Estimates, from a fitted model

# ML-estimated band gap [electron volts]; ML-estimated formation enthalpy [eV atom⁻¹]; ML-estimated static permittivity; ML-estimated shear modulus [GPa]
Ba2TmPS6 | 2.91 -1.80 13.0 24.1
Er2CuSi4O12 | 3.80 -3.15 7.5 51
Rb1.88Cs0.12NbAgS4 | 2.63 -1.12 7.5 8.2
Cd0.02In0.97Te0.03As0.98 | 0.53 -0.28 15.1 27.2
sodium ytterbium titanium oxide Na2Yb2Ti3O10 (space group No. 139) | 3.33 -3.28 49.2 80
Cs3Sb0.53Bi1.47Cl9 | 2.90 -1.61 11.3 7.7
Cd0.06Be0.94Cu2Te4Ge | 0.89 -0.22 13.4 26.2
silver vanadium selenide Ag3VSe4 | 1.06 -0.34 7.0 9.2
Cd3(SeI)2 | 2.40 -0.69 10.1 10.4
lithium ruthenium selenide Li2RuSe3 | 0.39 -0.80 18.4 20.3
thallium chromium sulfide Tl2Cr3S12 | 1.26 -0.49 12.4 15.1
CsCaBiF | 0.70 -2.00 11.4 13.8
LiNbN2 | 1.77 -1.08 73 85
KSbSe3 | 1.62 -0.58 14.9 8.6
europium niobium rubidium selenide EuNb2Rb2Se11 | 1.16 -0.98 11.7 10.8
Gd6Zn6S7O24 | 4.58 -2.35 10.5 36.2